Values estimated by a neural network for materials that may not exist (not first-principles results)

Task: estimate the ML-r²SCAN result for Na6CaBr8 (sodium calcium bromide) (Fm-3m, No. 225).
Answer: average lattice thermal conductivity κL at 300 K without isotope scattering (Boltzmann transport equation, r2SCAN) 1.03 W m-1 K-1

Q: What does ML-r²SCAN give for Mg3Ga9As11 (magnesium gallium arsenide) (R3m, No. 160) (temperature: 300)?
A: The average lattice thermal conductivity κL at 300 K without isotope scattering (Boltzmann transport equation, r2SCAN) is 14.4 W m-1 K-1.

Task: estimate the ML-r²SCAN result for RaIn2F8 (radium indium fluoride) (C2/m, No. 12) (calculated at 300 K).
Answer: κ_lat without phonon-isotope scattering 2.53 W m-1 K-1

Q: What does ML-r²SCAN+U give for FeGe2SnO6 (P1) (at 300 K)?
A: The κ_lat without phonon-isotope scattering is 5.8 W m-1 K-1.

Task: estimate the ML-r²SCAN+rVV10 result for Al4As3P (P-1, No. 2).
Answer: average lattice thermal conductivity κL at 300 K without isotope scattering (Boltzmann transport equation, r2SCAN) 43 W m-1 K-1

Q: What does ML-r²SCAN give for Na2CdSiTe2S2 (P21/c)?
A: The average lattice thermal conductivity κL at 300 K without isotope scattering (Boltzmann transport equation, r2SCAN) is 0.49 W m-1 K-1.

Task: estimate the ML-r²SCAN result for Gd4Ti3Nb3BiO21 (Cmcm) (at 300 K).
Answer: κ_lat without phonon-isotope scattering 2.07 W m-1 K-1

Task: estimate the ML-r²SCAN result for RaZr(PO4)2 (C2/c) (at 300 K).
Answer: κ_lat without phonon-isotope scattering 1.53 W m-1 K-1

Q: What does ML-r²SCAN give for Sn2Nb2O7 (P21) (at 300 K)?
A: The κ_lat without phonon-isotope scattering is 1.45 W m-1 K-1.

Task: estimate the ML-r²SCAN result for Li6Sr3V2O11 (lithium strontium vanadium oxide) (Pmma, No. 51) (calculated at 300 K).
Answer: κ_lat without phonon-isotope scattering 2.30 W m-1 K-1

Task: estimate the ML-r²SCAN result for ScInN2 (scandium indium nitride) (F-43m, No. 216).
Answer: average lattice thermal conductivity κL at 300 K without isotope scattering (Boltzmann transport equation, r2SCAN) 57 W m-1 K-1

Q: What does ML-r²SCAN+rVV10 give for La4Bi4Te9Se3 (P2/m, No. 10) (calculated at 300 K)?
A: The κ_lat without phonon-isotope scattering is 1.16 W m-1 K-1.

Q: What does ML-r²SCAN give for Sc3TaO7 (scandium tantalum oxide) (C2/m, No. 12) (temperature: 300)?
A: The average lattice thermal conductivity κL at 300 K without isotope scattering (Boltzmann transport equation, r2SCAN) is 3.9 W m-1 K-1.

Task: estimate the ML-r²SCAN+U result for MgMoPu(PO4)2F2 (P-1, No. 2) (calculated at 300 K).
Answer: κ_lat without phonon-isotope scattering 3.6 W m-1 K-1

Task: estimate the ML-r²SCAN+rVV10 result for Sr8SiGeAs8 (R3, No. 146).
Answer: average lattice thermal conductivity κL at 300 K without isotope scattering (Boltzmann transport equation, r2SCAN) 1.40 W m-1 K-1

Task: estimate the ML-r²SCAN result for Cs2Cd3Te4 (cesium cadmium telluride) (Pmmm, No. 47) (calculated at 300 K).
Answer: κ_lat without phonon-isotope scattering 0.46 W m-1 K-1